ML estimates for possibly hypothetical materials (not first-principles results):

When AgMg(110) deposited on W₂B(101) is calculated with ML-r2SCAN+rVV10 (remark: this method failed a lab check), the ideal work of separation (W_sep) is 3.0 J m-2.
We ran ML-r2SCAN+rVV10 on Pd(111) deposited on Ni₂Si(101) (remark: this method failed a lab check) and found that its ideal work of separation (W_sep) is 4.0 J m-2.
We ran ML-r2SCAN+rVV10 on Hf(0001) deposited on YAlO₃(010) (remark: this method failed a lab check) and found that its ideal work of separation (W_sep) is 3.1 J m-2.
We ran ML-r2SCAN+rVV10 on Ti(0001) deposited on Ti-terminated TiB₂(0001) (remark: this method failed a lab check) and found that its ideal work of separation (W_sep) is 4.7 J m-2.
We ran ML-r2SCAN+rVV10 on CuPd(110) on TaC(001) (rock salt structure) (remark: this method failed a lab check) and found that its ideal work of separation (W_sep) is 2.9 J m-2.
When Tl(0001) deposited on Si-terminated La₂SiO₅(010) is calculated with ML-r2SCAN+rVV10 (remark: this method failed a lab check), the ideal work of separation (W_sep) is 0.5 J m-2.
When Pd(111) deposited on V-terminated VB₂(0001) is calculated with ML-r2SCAN+rVV10 (remark: this method failed a lab check), the ideal work of separation (W_sep) is 5.4 J m-2.
We ran ML-r2SCAN+rVV10 on AgMg(110) deposited on Ti₅Si₃(10−10) (remark: this method failed a lab check) and found that its ideal work of separation (W_sep) is 2.3 J m-2.
We ran ML-r2SCAN+rVV10 on Pt₃Sn(111) deposited on BaWO₄(001) (remark: this method failed a lab check) and found that its ideal work of separation (W_sep) is 0.6 J m-2.
When Ag(001) on BaO(001) (rock salt structure) is calculated with ML-r2SCAN+rVV10 (remark: this method failed a lab check), the ideal work of separation (W_sep) is 0.7 J m-2.
We ran ML-r2SCAN+rVV10 on CuPd(110) deposited on SnO2-terminated BaSnO₃(001) (remark: this method failed a lab check) and found that its ideal work of separation (W_sep) is 1.7 J m-2.
We ran ML-r2SCAN+rVV10 on Mo(110) deposited on Sb₂O₃(100) (remark: this method failed a lab check) and found that its ideal work of separation (W_sep) is 1.0 J m-2.
We ran ML-r2SCAN+rVV10 on CuAu(101) deposited on NaCl(001) (remark: this method failed a lab check) and found that its ideal work of separation (W_sep) is 0.4 J m-2.
When Ir(111) deposited on VSi-terminated V₃Si(001) is calculated with ML-r2SCAN+rVV10 (remark: this method failed a lab check), the ideal work of separation (W_sep) is 5.4 J m-2.
We ran ML-r2SCAN+rVV10 on Sn(100) deposited on Co-terminated CoSi(111) (remark: this method failed a lab check) and found that its ideal work of separation (W_sep) is 2.0 J m-2.
When Pb(111) on Mo2N(100) (anti-anatase structure) is calculated with ML-r2SCAN+rVV10 (remark: this method failed a lab check), the ideal work of separation (W_sep) is 1.8 J m-2.